These calculated values have been blurred a little, so none is exact

When In on Sn's site next to Zn on Sn's site in rutile SnO2 [P42/mnm] is calculated with approximate HSE, the transition level above valence band (-2/-3) is 2.13 eV.

When the complex formed by Ca incorporated on the Ga sublattice and Ca incorporated on the Ga sublattice (Ca_Ga–Ca_Ga) in GaN is calculated with approximate HSE (remark: the host may rearrange around Ca_Ga–Ca_Ga(+1)), the transition level above valence band (+1/-1) is 0.28 eV.

We ran approximate HSE on the complex formed by Si incorporated on the Zr sublattice and Cl incorporated on the O sublattice (Si_Zr–Cl_O) in monoclinic ZrO2 [P2_1/c] and found that its binding energy (positive if they attract) (between neutral defects) is 1.92 eV.

We ran approximate HSE on migration of the W interstitial in BN [P6_3/mmc] (hexagonal, +2 charge state, unpaired electrons: 2) and found that its migration barrier (within the (0 0 1) plane) is 1.95 eV.